Learned estimates of DFT results for real and hypothetical materials (not first-principles results).

We ran ML-r²SCAN+rVV10 on the CuZn(110)/ML WSe₂ junction and found that its ideal work of separation (unrelaxed) is 0.6 J/m^2.
When the Co(101̄0)/ML GeS junction is calculated with ML-r²SCAN+rVV10, the ideal work of separation (unrelaxed) is 2.9 J/m^2.
We ran ML-r²SCAN+rVV10 on the WSi₂(110)/ML WS₂ junction and found that its ideal work of separation (unrelaxed) is 0.7 J/m^2.
We ran ML-r²SCAN+rVV10 on the ZrSiTe/ML ZrS₂ junction and found that its ideal work of separation (unrelaxed) is 0.3 J/m^2.